Surrogate-model predictions

Task: estimate the ML-r²SCAN+rVV10 result for BaSnO3(110)/cubic CdSe(110).
Answer: work of separation 1.2 J/m²

Q: What does ML-r²SCAN+rVV10 give for V(111)/Hf(0001)?
A: The work of separation is 4.1 J/m².

Q: What does ML-r²SCAN+rVV10 give for Pm-3m SrMg(111) on P63/mmc Cd(0001)?
A: The work of separation is 1.4 J/m².

Q: What does ML-r²SCAN+rVV10 give for P-421c Pd4Se(001) on Pnma MoO3(100) (remark: this method failed a lab check: work of separation)?
A: The work of separation is 1 J/m².

Q: What does ML-r²SCAN+rVV10 give for I4/mcm Hf2Si(211) on Pm-3m TbMg(100)?
A: The work of separation is 2.6 J/m².

Task: estimate the ML-r²SCAN+rVV10 result for cubic CuI(110)/Tb2O2Te(103).
Answer: work of separation 0.6 J/m²

Q: What does ML-r²SCAN+rVV10 give for Zr(10-11)/Cu(110)?
A: The work of separation is 3.5 J/m².

Task: estimate the ML-r²SCAN+rVV10 result for MoC(10-10)/LaPb3(111).
Answer: work of separation 2 J/m²